Approximate values from a learned model for possibly hypothetical materials (not calculations).

ML-r²SCAN run on La3S4 on c-BN(001) finished: interfacial energy σ = 3.65 J m-2
ML-r²SCAN run on Si(110) covered by Ta₂Co, with Cl segregated at the interface finished: interfacial energy σ = 0.23 J m-2